Estimates from a network trained on simulations for possibly hypothetical materials (not calculations).

SrMg2P2 (P-3m1)
functional: ML-r²SCAN and r²SCAN+rVV10
static relative permittivity: 13

KPd2Se3 (Pc), for T = 300 K
functional: ML-r²SCAN+rVV10
phonon thermal conductivity of the isotopically pure crystal: 1.0 W/mK

Au2UPu2Se6 (Pnma)
functional: ML-r²SCAN+rVV10
estimated band gap: 0.0 eV

Li2Si3SnTe11Se (Pmm2), V(Se) defect, defect formation energy minimized over growth conditions
functional: ML-r²SCAN+rVV10 with HSE06 band edges
remark: further charges may be stable
formation energy ΔE_f with the Fermi level at the center of the bandgap: 1.1 eV

NaYSe2 (R-3m)
functional: ML-r2SCAN
electronic contribution to the dielectric constant from r2SCAN: 5.4

CaZn2O3 (Immm), (114) surface
functional: ML-r2SCAN
E_vac − E_VBM: 4.7 eV

non-crystalline Si-La-Y-O-N (cation ratio Si:La:Y = 57:37:6, N/(N+O) = 0.56)
functional: ML-r²SCAN+rVV10
remark: a learned potential made the glass
dens.: 4.7 g/cm^3

non-crystalline Ga–Si–S (6 at.% Ga, 27 at.% Si and 67 at.% S)
functional: ML-r²SCAN+D3
remark: a learned potential made the glass
form. energy: -0.6 eV/atom

(101)-oriented Sc12Bi3AsO28 surface (C2/m)
functional: ML-r2SCAN
E_vac − E_VBM: 6.3 eV

non-crystalline Si0.5Al0.28Ta0.22Ox
functional: ML-HSE06
remark: a learned potential made the glass
estimated band gap including tail states: 5.0 eV

Ca5Y6Al9In3Ni6 (Pm)
functional: ML-r2SCAN
plasma frequency ω_p: 2.4 eV

Lu2O3(110)/Mo2N(101) junction
functional: ML-r²SCAN+rVV10
remark: this method failed a lab check
work of separation: 2.7 J/m^2

Sr7In8CuO20 (P3m1)
functional: ML-HSE06
high-frequency dielectric constant ε_∞: 3.7

KNb3O8 (potassium triniobate) (Amm2)
functional: ML-r2SCAN
estimated band gap: 2.5 eV

Tl2WO4 (thallium(I) tungstate) (I4/mmm)
functional: ML-r2SCAN
electron band mass: 0.5 m0

BeO (beryllia) (P42/mnm), H(i) defect, defect formation energy minimized over growth conditions
functional: ML-r²SCAN with HSE06 band edges
remark: further charges may be stable
formation energy ΔE_f with the Fermi level at the center of the bandgap: 3.3 eV